Approximate values from a learned model (not simulated directly)

* NdSF(001) on top of La2O2S(01-11): ML-r²SCAN+rVV10 with HSE06 band edges (remark: 4f levels left out) valence band offset (NdSF relative to La2O2S) 0.23 eV
* LaOBr(001) on top of CuGaS2(101): ML-r²SCAN+rVV10 with HSE06 band edges valence band offset (LaOBr relative to CuGaS2) -2.04 eV
* Tm2O2S(0001) on top of CaSnF6(11-20), fit 2: ML-r²SCAN+rVV10 with HSE06 band edges (remark: 4f levels left out) valence band offset (Tm2O2S relative to CaSnF6) 5.13 eV
* R-3m CuAlO2(01-12) on P21/m Y2S3(10-1): ML-r²SCAN+rVV10 with HSE06 band edges valence band offset (CuAlO2 relative to Y2S3) -0.28 eV
* cubic SrZrO3(110) on top of orthorhombic SrZrO3(010): ML-r²SCAN+rVV10 with HSE06 band edges valence band offset (film relative to the substrate) 0.23 eV
* SrY2O4(100) on top of ZnO(10-10), fit 2: ML-r²SCAN+rVV10 with HSE06 band edges valence band offset (SrY2O4 relative to ZnO) 0.14 eV
* TiO2(101) (P42/mnm) on top of Ca3WO6(10-1): ML-r²SCAN+rVV10 with HSE06 band edges valence band offset (TiO2 relative to Ca3WO6) 1.11 eV
* NbRuSb(110) on top of ZnSe(110): ML-r²SCAN+rVV10 with HSE06 band edges valence band offset (NbRuSb relative to ZnSe) 1.28 eV
* Pr2O2Se(0001) on top of SnO2(110): ML-r²SCAN+rVV10 with HSE06 band edges (remark: 4f levels left out) valence band offset (Pr2O2Se relative to SnO2) 2.65 eV
* NaF(100) on top of Mg2PN3(100): ML-r²SCAN+rVV10 with HSE06 band edges valence band offset (NaF relative to Mg2PN3) -5.06 eV
* SrTiO3(100) on top of ZnO(10-10): ML-r²SCAN+rVV10 with HSE06 band edges valence band offset (SrTiO3 relative to ZnO) -0.15 eV
* P63mc GaN(10-10) on P-43m Cu3NbS4(110): ML-r²SCAN+rVV10 with HSE06 band edges valence band offset (GaN relative to Cu3NbS4) -0.62 eV
* BaO2(001) on top of InAs(110): ML-r²SCAN+rVV10 with HSE06 band edges valence band offset (BaO2 relative to InAs) -1.15 eV
* AgCu2PS4(010) on top of WSe2(0001): ML-r²SCAN+rVV10 with HSE06 band edges valence band offset (AgCu2PS4 relative to WSe2) -0.89 eV
* Fm-3m ZrO2(111) on R-3m Bi2GeTe4(0001): ML-r²SCAN+rVV10 with HSE06 band edges valence band offset (ZrO2 relative to Bi2GeTe4) -2.67 eV
* OsSb2(010) on top of RuSi(100): ML-r²SCAN+rVV10 with HSE06 band edges valence band offset (OsSb2 relative to RuSi) -0.61 eV